# ML estimates for possibly hypothetical materials

[ML-DFT (r2SCAN)] Ta2WRe [Fm-3m], (111) surface: surface energy = 3.69 J/m2